{"formula": "AlGaSb2(110)/LaPt2 interface", "xc": "ML-r²SCAN with HSE06 band edges", "remark": "this method failed a lab check", "barrier height Φ_Bn [eV]": 0.41}
{"formula": "Cr2FeRaO8", "sg": "#12", "xc": "ML-HSE06", "estimated electronic band gap [eV]": 1.01}
{"formula": "germanium disulfide (GeS2)", "sg": "#164", "xc": "ML-HSE06+D3", "enthalpy of formation [eV atom⁻¹]": -0.27}
{"formula": "amorphous Ga63Mg17Sn12Si8 oxide", "xc": "ML-r2SCAN", "remark": "a learned potential made the glass", "static relative permittivity": 11.0}
{"formula": "CaTl2Br4", "sg": "#55", "xc": "ML-r²SCAN, without spin-orbit coupling, averaged at 300 K", "⟨m_h*⟩ [m_e]": 1.08}
{"formula": "W3Al2N6", "sg": "#8", "case": "(1 0 0) face", "xc": "ML-r2SCAN", "γ_surf [J m-2]": 2.46}
{"formula": "K3SiF7", "sg": "P4/mbm", "xc": "ML-r²SCAN+rVV10", "enthalpy of formation [eV atom⁻¹]": -3.37}
{"formula": "Au(111)/Ti5Si3(10−10) (Mn5Si3 structure)", "xc": "ML-r²SCAN+rVV10", "remark": "this method failed a lab check", "separation work [J m-2]": 3.17}
{"formula": "a-(Ga2O3)0.31(Nb2O5)0.278(TeO2)0.222(TiO2)0.19", "xc": "ML-r²SCAN+rVV10", "remark": "a learned potential made the glass", "Young's modulus [GPa]": 76}
{"formula": "In4LaCsI8", "sg": "#156", "case": "missing La atom", "xc": "ML-r²SCAN+rVV10 with HSE06 band edges", "remark": "further charges may be stable", "acceptor ionization energy (-/0) [eV]": 0.42}
{"formula": "a-Hf23Ge36Se41 (at.%)", "xc": "ML-r²SCAN+rVV10", "remark": "a learned potential made the glass", "Young's modulus [GPa]": 51.8}
{"formula": "bilayer ZrNI", "xc": "ML-r²SCAN+rVV10", "remark": "this method failed a lab check", "work of adhesion (W_ad) [J m-2]": 0.261}
{"formula": "GaAuRh3La", "sg": "#194", "xc": "ML-r2SCAN", "estimated electronic band gap [eV]": 0.00}
{"formula": "cobalt diphosphide (CoP2)", "sg": "#70", "xc": "ML-r2SCAN", "modulus of elasticity in shear [GPa]": 132}
{"formula": "bismuth oxychloride (BiOCl)", "sg": "#129", "xc": "ML-r²SCAN+rVV10", "electron effective mass m* [m_e]": 0.37}
{"formula": "Pm-3m ThTe(110) on P-421c Pd4S(001)", "xc": "ML-r²SCAN+rVV10", "remark": "this method failed a lab check", "ideal work of separation (W_sep) [J m-2]": 3.64}
{"formula": "La3Pt on an amorphous HfO2 substrate, interfacial oxygen 2 nm⁻²", "xc": "ML-r2SCAN", "remark": "a learned potential made the glass; this method failed a lab check", "effective work function [eV]": 3.30}
{"formula": "Ti2Pd4FeMg", "sg": "#187", "xc": "ML-r2SCAN", "enthalpy of formation [eV atom⁻¹]": -0.47}
{"formula": "HgPa2O6", "sg": "#147", "case": "(0001) face", "xc": "ML-r²SCAN+D4", "γ_surf [J m-2]": 0.68}
{"formula": "GaN(000-1)/ScRh interface", "xc": "ML-r²SCAN with HSE06 band edges", "remark": "this method failed a lab check", "barrier height Φ_Bn [eV]": 0.79}
{"formula": "MgMoN2(10-12) with a Nd2O2Te(103) overlayer", "xc": "ML-r²SCAN+rVV10 with HSE06 band edges", "remark": "4f levels left out", "hole barrier from Nd2O2Te into MgMoN2 [eV]": -0.99}
{"formula": "amorphous Sc34Si31Mg28Ti7 oxynitride with 40% N", "xc": "ML-r2SCAN", "remark": "a learned potential made the glass", "estimated band gap including tail states [eV]": 2.58}
{"formula": "Nb3Sn on ZnO(000-1)", "xc": "ML-r2SCAN", "interfacial energy [J m-2]": -1.49}
{"formula": "a-(TiO2)0.883(La2O3)0.117", "xc": "ML-r²SCAN+rVV10", "remark": "a learned potential made the glass", "energy of formation [eV atom⁻¹]": -3.46}